# A fitted model's guesses for known or invented materials (not calculations)

compound & symmetry & case & method & remark & result \\
\hline
AuIn5Te8 & C2 & - & ML-r2SCAN+rVV10 & - & effective hole mass 0.5 m₀ \\
Ca$_2$AgBiGe$_4$O$_{12}$ & Amm2, No. 38 & - & ML-DFT-r2SCAN & - & ΔH$_f$ -2.0 eV atom⁻¹ \\
(11$\bar{2}$6) CaGa$_2$P$_2$O$_7$ surface & R32, No. 155 & from the bulk band edges & ML-DFT-HSE06 & - & valence band maximum below the vacuum level 7.2 eV \\
sodium dimolybdate & P$\bar{1}$, No. 2 & - & ML-DFT-HSE06 & - & ε$_∞$ 3.3 \\
CuNi3Pd2Te8 & R3m & - & ML-DFT-r2SCAN & - & K$_0$ 75 GPa \\
Ba$_2$MgO$_2$I$_2$ & C2/m, No. 12 & - & ML-HSEsol & without LO-TO splitting & maximum zone-center phonon frequency (no LO-TO splitting) 583 1/cm \\
RaGaSe3 & P21/c & Se vacancy & ML-DFT-HSE06 & further charges may be stable & (1+/0) thermodynamic transition level above the valence band edge 0.5 eV \\
β-Ga$_2$O$_3$/β-(Al$_{0.75}$Ga$_{0.25}$)$_2$O$_3$ heterojunction (substrate: β-Al$_{0.5}$In$_{0.25}$Ga$_{1.25}$O$_3$($\bar{2}$01)) & - & - & an ML model of a dielectric-dependent hybrid with spin–orbit coupling & this method failed a lab check & conduction band step from the first layer to the second layer 1.2 eV \\
Pmmn Cu3Al(100) on Cmc21 ZrGeTe4(010) & - & - & ML-r2SCAN+rVV10 & this method failed a lab check & interfacial work of separation 0.7 J/m^2 \\
Pd(110)/1L MoTe$_2$ & - & - & ML-r2SCAN+rVV10 & - & unrelaxed work of adhesion 1.7 J/m^2 \\
VIr on ZnO(000-1) & - & - & ML-r2SCAN with HSE06 band edges & this method failed a lab check & Schottky barrier to the conduction band 0.0 eV \\
La$_6$MgAl$_2$HgSe$_{14}$ & R3, No. 146 & - & ML-r2SCAN+rVV10 & - & effective hole mass 1.6 m₀ \\
amorphous Nd$_{0.6}$Ta$_{0.4}$O$_{1.16}$N$_{0.5}$/1L MoS$_2$ gate stack & - & - & ML-r2SCAN with hybrid band edges & a learned potential made the glass; this method failed a lab check; 4f levels left out & conduction-band offset ΔE$_c$ (insulator relative to the semiconductor) 2.6 eV \\
Cu$_2$CdSnTe$_2$Se$_2$ & C2, No. 5 & Li-for-Cd substitution & ML-r2SCAN+rVV10 with HSE06 band edges & further charges may be stable & acceptor ionization energy (0/1−) 0.0 eV \\
Cu3VSe4 & I-42m & - & ML-DFT-r2SCAN & - & K$_0$ 69 GPa \\
non-crystalline silicon boron aluminum oxynitride (Si$_{0.68}$B$_{0.21}$Al$_{0.11}$O$_{1.338}$N$_{0.335}$) & - & - & ML-DFT-r2SCAN & a learned potential made the glass & DC dielectric constant 4.7 \\
(100) K$_2$Ba$_2$(SO$_4$)$_3$ surface & P2$_1$3, No. 198 & - & ML-DFT-r2SCAN & - & surface formation energy 0.4 J/m^2 \\
MgAl$_2$Se$_4$ & C2/m, No. 12 & - & ML-DFT-r2SCAN & - & shear modulus 20 GPa \\
film of tetragonal HfSiO$_4$(101) on tetragonal SnO$_2$(100) & - & - & ML-r2SCAN+rVV10 with HSE06 band edges & - & valence band step from the substrate to the film 0.9 eV \\
InTa$_2$N$_2$ & P$\bar{3}$, No. 147 & - & ML-DFT-PBEsol & - & estimated bandgap energy 0.0 eV \\
Zn$_4$MnSe$_5$ & R3m, No. 160 & - & ML-HSEsol & - & estimated bandgap energy 2.4 eV \\
lutetium tantalate & I4$_1$/a, No. 88 & W-for-Ta substitution & ML-r2SCAN with HSE06 band edges & further charges may be stable & acceptor ionization energy (0/1−) 4.7 eV \\
KCu2NbSe4 & P312 & - & ML-DFT-r2SCAN & - & static relative permittivity 9 \\
a-Fe$_{0.48}$Ta$_{0.29}$Co$_{0.16}$Cr$_{0.07}$ & - & - & ML-DFT-r2SCAN & a learned potential made the glass & formation energy relative to the pure elements 0.1 eV atom⁻¹ \\